Estimates, from a fitted model

For each compound: ML-estimated in-plane lattice constant [ångströms]; ML-estimated isotropic shear modulus [GPa]
Sm3GaHgS7 (space group P63) 9.68, 29.8
Ca₃Br₂S₂ (space group I2₁3) 6.88, 21.7
NbBiS₂ (space group P6̄m2) 3.448, 26.3
Mn₂FeCuO₆ (space group P4₂/nmc) 5.352, 65
CaMo₀.₃W₀.₇O₄ (space group I4₁/a) 5.294, 37.0
RbSb₄ClO₆ (space group P6/mmm) 6.060, 16.2
CEr₂N₂O₂ (space group P3̄m1) 3.752, 34.1
Sc₀.₉₇V₀.₀₃O₀.₁₂N₀.₈₅ (space group Fm3̄m) 5.069, 139
Si0.07Zr0.93Se2 (space group P-3m1) 3.785, 22.7
Ba₄Si₂₀Pd₃ (space group Pm3̄n) 10.37, 40.7
La₃AgGeS₇ (space group P6₃) 10.39, 31.5
EuPt (space group Pm3̄m) 4.348, 30.6
Rb₂Zn₃SiAs₄ (space group I4/mmm) 4.702, 22.4
KTi₂SiH₄O₉ (space group P4₂/mcm) 7.26, 32.2
MoReFe (space group P6₃/mmc) 4.121, 121
CeYIn (space group P6̄2m) 6.033, 25.9
La0.75Y0.25Ni5 (space group P6/mmm) 5.167, 60
Mo₂TeO₆ (space group P4₂/mnm) 5.911, 27.3
Zn₂Ge₄P₃ (space group P6₃/mmc) 4.509, 47.2
Cd₆P₄PbCl₆ (space group P2₁3) 9.79, 16.0
Ta₄S₉Cl₈ (space group I4mm) 8.61, 15.8
BaYFe₀.₃CuNi₀.₇O₄.₉₅ (space group P4mm) 3.871, 62
Zr₃Si (space group P4₂/n) 9.31, 62
Na₂CdSe₂O₆ (space group R3̄m) 6.013, 23.4